Estimated by a model fitted to DFT

zinc-blende CdTe (space group F-43m), Si_Cd substitutional defect as a nearest neighbour of Mg occupying one Cd site
functional: ML-predicted HSE06
energy gain upon Mg_Cd(0) + Si_Cd(+2) → Mg_Cd–Si_Cd(+2): 0.09 eV

cubic In2O3, Na atom at an interstitial site beside a P_O substitution
functional: ML-HSE06
complex binding energy for total charge +2: -0.09 eV